ML estimates for possibly hypothetical materials (not calculations).

Crystal & Symmetry & Method & Largest ωLO among the polar modes [cm^-1] \\
\hline
MgZnTe2 & I-42d & ML-r²SCAN+rVV10 and r²SCAN & 280 \\